Surrogate-model predictions

| formula | symmetry | system | theory | result |
|---|---|---|---|---|
| m-HfO2 | - | Y_Hf-N_i complex | surrogate HSE06 | binding energy (positive if they attract) (Y_Hf(-1) + N_i(0) → Y_Hf–N_i(-1)) 0.25 eV |
| theta-Al2O3 | C2/m | interstitial Na atom in the first coordination shell of Ga on the Al sublattice | surrogate HSE06 | fixed-charge binding energy for Ga_Al(0) + Na_i(+1) → Ga_Al–Na_i(+1) 0.04 eV |
| 4H-SiC | P63mc | nearest-neighbour configuration of Hf on the C sublattice and an extra Cl atom between lattice sites | ML-HSE06 | energy lowering upon pairing, Hf_C(0) + Cl_i(-1) → Hf_C–Cl_i(-1) 0.77 eV |
| quartz (SiO2) | P3_221 | pair made of Mg replacing Si and a vanadium interstitial defect | ML-estimated HSE06 hybrid DFT | binding energy (positive if they attract) (between neutral defects) 7.41 eV |